{"compound": "AlVO4", "space_group": "No. 63", "method": "ML-r²SCAN", "electronic permittivity by r2SCAN": 3.80}
{"compound": "CaCu2F8", "space_group": "No. 97", "method": "ML-r²SCAN", "electronic permittivity": 2.62}
{"compound": "RbSb(SO4)2", "space_group": "No. 155", "method": "ML-r²SCAN", "electronic permittivity": 2.85}
{"compound": "MnAgF6", "space_group": "No. 90", "method": "ML-r2SCAN+U and HSE06", "electronic permittivity": 3.15}
{"compound": "Ba6Li6Y4Zn7In2F50", "space_group": "No. 3", "method": "ML-HSE", "electronic permittivity": 2.26}
{"compound": "Ca7SnSi6O21", "space_group": "No. 148", "method": "ML-r²SCAN", "electronic permittivity by r2SCAN": 2.88}
{"compound": "LaEuBeO4", "space_group": "No. 15", "method": "ML-PBE0", "electronic permittivity": 4.02}
{"compound": "Li7CaO6", "space_group": "No. 146", "method": "ML-r2SCANh", "electronic permittivity": 2.85}
{"compound": "K3AlSb2", "space_group": "No. 72", "method": "ML-r²SCAN", "electronic permittivity": 6.20}
{"compound": "Ba2Si5N8", "space_group": "Pmn21", "method": "ML-HSE", "electronic permittivity": 4.41}
{"compound": "K5Gd4Si4O16F", "space_group": "No. 2", "method": "ML-r2SCAN and HSE06", "electronic permittivity": 2.90}
{"compound": "TaSeBr3", "space_group": "No. 65", "method": "ML-HSE", "electronic permittivity": 4.98}
{"compound": "Mn2ZrS6", "space_group": "No. 164", "method": "ML-HSE", "electronic permittivity": 12.0}
{"compound": "LiBP2Se6", "space_group": "No. 163", "method": "ML-HSE", "electronic permittivity": 6.25}
{"compound": "Ce(CO3)Br", "space_group": "No. 190", "method": "ML-HSE", "electronic permittivity": 3.46}
{"compound": "BaCaGeO4", "space_group": "No. 19", "method": "ML-r²SCAN", "electronic permittivity": 3.37}